Estimates, from a fitted model

ML-estimated mean atomic volume [Å³]:
Nd₂Mo₃H₂Se₂O₁₇ | 13.4
Ba₄Zn₃F₁₄ | 14.9
Cs₂BiAsWO₈ | 18.6
monoclinic NbCs₈N₂OF₅ (Cc) | 28
LaAgSb₀.₉₅Sn₀.₀₅ | 27
Rb₅SnP₃ | 35
K₂PbSi₃O₉ | 13.9
Ta4P4H12N2O19 | 11.2